Note: every value here is a machine-learned estimate of the named method's result; none was calculated or measured. Some random noise has been added.

The table lists the ML-predicted HSE attachment energy (one extra neutral interstitial joining a neutral cluster, positive if bound) for diamond-cubic Ge (Fd-3m) containing one Ru atom in an interstitial position attached to a vacancy decorated with four Sn on adjacent substitutional sites as 1.97 eV.
In ML-predicted HSE, the E_b (positive = bound) for neutral pair from neutral constituents associated with a substitutional O atom paired with interstitial Zn (O_Si–Zn_i) in diamond cubic elemental silicon (Fd-3m) is 3.1 eV.
The trap binding energy (last interstitial only, all species neutral, positive if trapped) for the Cu_i defect trapped by a monovacancy with three C substituted in its first shell in Si-I, according to ML-predicted HSE, is 3.2 eV.
For platinum on a lattice site neighboring the platinum interstitial in diamond cubic Si (No. 227), the E_bind for neutral pair from neutral constituents (positive if bound) at the ML-predicted HSE level of theory is 1.4 eV.
The ML-predicted HSE value of the binding energy (positive if they attract) (between neutral defects) for vanadium on Si's site next to interstitial Cu in zinc-blende SiGe (F-43m, an ordered alloy) is 0.9 eV.
The value we adopt for the ML-predicted HSE total binding energy of a vacant site bordered by two N and one Zn in substitutional positions in Ge (remark: all defects neutral) is 4.4 eV.
